Machine-learning estimates for possibly hypothetical materials (not first-principles results):

crystal; space group; functional; predicted band gap [eV]
Fe6Ni3O15Te; R32, #155; ML-r2SCAN+U+rVV10; 2.13
C2H8N6NiS2; P21/c, #14; ML-r2SCAN+rVV10; 1.94
Cu2SSe2Si; Cmc21, #36; ML-r2SCAN+rVV10; 1.05
Ga2AsS; P4/mmm; ML-r²SCAN; 0.00